Machine-learning estimates, not calculations

Pm(0001)/SrSe(100) interface by ML-estimated r2SCAN+rVV10 (remark: this method failed a lab check: work of separation) → W_sep 0.92 J/m^2